Surrogate-model predictions for materials that may not exist (not calculations):

When Co₂RhMg (Fm3̄m, #225) is calculated with ML-r²SCAN, the mean linear thermal expansion at 300 K is 12.2 ppm/K.
When In0.125Al0.875As0.0625P0.9375/In0.6875Al0.3125As0.625P0.375 on In0.1875Al0.8125As(001) is calculated with ML-HSE06 with spin–orbit coupling (remark: this method failed a lab check), the electron barrier from the first layer into the second is 0.13 eV.
We ran ML-r²SCAN+rVV10 with HSE06 band edges on Fm3̄m CdO(100) contacted by Cmcm TiSi₂(001) (remark: this method failed a lab check) and found that its electron barrier is -1.06 eV.
When monolayer WSSe (S side down) on TiN(100) is calculated with ML-r²SCAN+rVV10 with HSE06 band edges (remark: this method failed a lab check), the electron barrier is 0.13 eV.
When an In₀.₁₈₇₅Ga₀.₈₁₂₅As₀.₆₈₇₅Sb₀.₃₁₂₅/InP heterostructure, strained to In₀.₆₂₅Al₀.₃₇₅As (001) is calculated with ML-HSE06 with spin–orbit coupling (remark: this method failed a lab check), the hole barrier from the first layer into the second is 0.72 eV.
We ran ML-r²SCAN on CsLi₅Be₈O₁₁ (P1̄, #2) and found that its bulk modulus is 100 GPa.
We ran ML-r²SCAN on FeCoRuZn (F4̄3m, #216) and found that its shear modulus is 79 GPa.
When Au₃Lu(PaO₂)₄(PaO₃)₁₆ (P1̄, #2) is calculated with ML-HSE06+D3, the estimated band gap is 2.89 eV.